{"formula": "ordered AgGaSe1.5S0.5", "sg": "C2", "xc": "ML-DFT (r2SCAN)", "electronic permittivity": 7.32}
{"formula": "monolayer HfSe2 supported on IrO2 (110)", "xc": "ML-r²SCAN+rVV10 with HSE06 band edges", "remark": "this method failed a lab check", "electron barrier [eV]": 0.87}
{"formula": "Ce2Si2As5H", "sg": "P21", "case": "temperature: 300", "xc": "ML-DFT (r2SCAN)", "mean lattice thermal conductivity with one isotope of each element at 300 K by the Boltzmann equation in r2SCAN [W/(m K)]": 4.1}
{"formula": "Pb2PtTcO6", "sg": "R-3", "xc": "ML-r²SCAN+U", "remark": "without LO-TO splitting", "highest zone-center phonon [cm-1]": 695}